Approximate values from a learned model for materials that may not exist (not simulated directly).

Compound & Space group & System & Theory & Remark & Result \\
\hline
crystalline TlTaC$_{2}$/a-HfO$_{2}$ interface, interfacial oxygen 7 nm⁻² & - & - & ML-r²SCAN & a learned potential made the glass & rigid work of separation 2.5 J/m^2 \\
a-Sn$_{49}$Te$_{51}$ & - & - & ML-r2SCAN with HSE06's shift & a learned potential made the glass; this method failed a lab check & estimated Tauc bandgap E$_{g}$ 0.5 eV \\
Gd$_{6}$Cu$_{3}$Sb$_{8}$Pd$_{3}$ & C2 & antimony monovacancy (V$_{Sb}$), optimal growth conditions for forming the defect & ML-r2SCAN with HSE06 band edges & further charges may be stable & defect formation energy with E$_{F}$ halfway between the VBM and CBM 2.1 eV \\
a-C$_{62}$Sc$_{38}$ (3.042 g/cc) & - & - & ML-r2SCAN+rVV10 & a learned potential made the glass & Young's modulus 299 GPa \\
ScRe2 on GaN(10-10) & - & - & ML-r²SCAN & - & specific interface energy γ$_{i}$ 0.9 J/m^2 \\
NaCl-type ThGe(100) deposited on half-Heusler HoNiSb(110) & - & - & ML-r2SCAN+rVV10 & this method failed a lab check & interface separation energy 1.8 J/m^2 \\
Si(001)–Lu$_{5}$Si$_{3}$ interface, with interfacial Al & - & - & ML-r²SCAN & - & specific interface energy γ$_{i}$ 0.8 J/m^2 \\
RhMnLa$_{2}$O$_{6}$ & P2$_{1}$/c & (Rh_Mn + Mn_Rh) defect complex, charge: 0 & ML-r²SCAN & - & energy required to interchange two atoms on nearby lattice sites 0.0 eV \\
SnIrSr & P4/nmm & - & ML-r2SCAN+rVV10 & - & Drude plasma energy ħΩ_p 3.2 eV \\
a-Mg$_{0.5}$Si$_{0.5}$O$_{x}$N$_{y}$ (N/(N+O) = 0.08) & - & - & ML-r²SCAN & a learned potential made the glass & estimated band gap (tail states included) 3.7 eV \\
Ca$_{3}$BaTe$_{4}$O$_{16}$ & Amm2 & - & ML-r²SCAN & - & heat of formation -1.9 eV per atom \\
amorphous Si57Al37Ti6 oxide & - & - & an ML model of a learned potential & - & density 2.4 g/cm^3 \\
PbSiO$_{3}$ (lead(II) metasilicate) & R$\bar{3}$ & - & ML-r2SCAN+rVV10 & - & lattice contribution to the thermal conductivity at room temperature (directional average, single isotope per element, r2SCAN + BTE) 16 W/m·K \\
SrSn$_{0.5}$Zr$_{0.5}$O$_{3}$/KNbO$_{3}$ heterojunction, coherently strained to (001)-oriented BaTiO$_{3}$ & - & - & an ML model of a dielectric-dependent hybrid with spin–orbit coupling & this method failed a lab check & barrier height for holes going from SrZr$_{0.5}$Sn$_{0.5}$O$_{3}$ to KNbO$_{3}$ -0.7 eV \\
amorphous Y52Ba48 oxynitride with 28% N & - & - & ML-r2SCAN+rVV10 & a learned potential made the glass & Young's modulus 57 GPa \\
amorphous Ni53Si40Al7 oxynitride with 15% N & - & - & ML-r2SCAN with HSE06's shift & a learned potential made the glass; this method failed a lab check & estimated Tauc bandgap E$_{g}$ 4.3 eV \\
InAuFe$_{2}$Te$_{4}$ & Pmn2$_{1}$ & - & ML-r²SCAN & - & heat of formation -0.1 eV per atom \\
AlCd$_{2}$AgTe$_{4}$ & I$\bar{4}$2m & silicon substitutional on aluminum (Si$_{Al}$) & ML-HSE & further charges may be stable & trap level E$_{t}$ − E$_{v}$ (+1/0) 1.6 eV \\
diamond(111)–Mo$_{3}$Ga interface & - & - & ML-r2SCAN with HSE06 band edges & this method failed a lab check & Schottky barrier to the conduction band 4.1 eV \\
CaAl$_{2}$S$_{4}$ (calcium thioaluminate) & Cccm & aluminum on the sulfur site (Al$_{S}$) & ML-HSE & further charges may be stable & trap level E$_{t}$ − E$_{v}$ (+1/0) 2.7 eV \\
ZrScP$_{2}$ & P4$_{1}$22 & - & ML-r²SCAN & - & estimated bandgap 0.0 eV \\
LaSb$_{3}$O$_{6}$ & Pmn2$_{1}$ & (010) slab & ML-r²SCAN & - & ionisation energy 5.9 eV \\
HfAl$_{10}$Pb$_{3}$O$_{20}$ & C2/m & - & ML-r2SCAN+U & - & bulk modulus B$_{0}$ 119 GPa \\
a-Hf$_{0.34}$W$_{0.3}$In$_{0.22}$Si$_{0.14}$O$_{2.19}$ & - & - & ML-r²SCAN & a learned potential made the glass & static dielectric constant 12 \\
a-Zr$_{0.51}$Y$_{0.49}$O$_{1.755}$ & - & - & ML-r2SCAN+rVV10 & a learned potential made the glass & formation energy E$_{f}$ -3.8 eV per atom \\
Na2SiP2 & P-1 & (114) surface & ML-r²SCAN & - & ionisation energy 3.8 eV \\
a-In$_{6}$S$_{3}$Te$_{91}$ & - & - & ML-r2SCAN+rVV10 & a learned potential made the glass & Young's modulus 20 GPa \\
trigonal Ta$_{2}$C(01$\bar{1}$1)/pyrochlore Gd$_{2}$Sn$_{2}$O$_{7}$(110) contact & - & - & ML-r2SCAN+rVV10 with HSE06 band edges & this method failed a lab check; 4f levels left out & Schottky barrier to the conduction band 0.9 eV \\
HfSc$_{3}$Na$_{3}$Se$_{8}$ & R$\bar{3}$m & - & ML-r²SCAN & - & electron band mass 0.7 m_0 \\
PtNiMn$_{2}$ & Amm2 & - & ML-r²SCAN & - & estimated bandgap 0.0 eV \\
Al$_{2}$InPt$_{2}$ & Cmmm & - & ML-r²SCAN & - & bulk modulus B$_{0}$ 138 GPa \\
film of Cd(0001) on KBr(110) & - & - & ML-r2SCAN+rVV10 & this method failed a lab check & work of interfacial separation per unit area 0.3 J/m^2 \\